Neural-network predictions (not first-principles results):

ML-r2SCAN+D4 run on SbAsS4 (P21/m), (001) surface finished: VBM depth below vacuum = 5.96 eV
ML-r2SCAN+U+rVV10 run on Mg2Co4GeO11 (P-1), (100) surface finished: VBM depth below vacuum = 6.38 eV
ML-r2SCAN with HSE06's shift run on amorphous Hf57Y36Si7 oxide (remark: a learned potential made the glass; this method failed a lab check) finished: predicted optical gap E_opt from Tauc extrapolation = 5.57 eV
ML-r2SCAN+rVV10 run on BL Sr(OF)2 (remark: this method failed a lab check) finished: work of separation W_sep = 0.370 J/m²